Properties predicted by machine learning for possibly hypothetical materials (not simulated directly)

With ML-r2SCAN+rVV10 with HSE06 band edges, we obtain for the RbTmO₂ (101̄1) [R3̄m]/InSb (110) [F4̄3m] heterointerface (remark: 4f levels left out) a conduction band offset ΔEc (positive if lower in InSb) of 2.79 eV. With ML-r2SCAN, we obtain for MgScGa in P4/nmm an imaginary part of the dielectric constant at a wavelength of 633 nm of 24.9. With ML-r2SCAN+rVV10, we obtain for In2TeSe in P-6m2 (at 300 K) a percentage contribution of tunneling to thermal conductivity of 0.8. Calculations on KMgIrH₆ in No. 149 with ML-r2SCAN shifted to the HSE06 gap yield an estimated absorption onset relative to the band gap of 0.390 eV.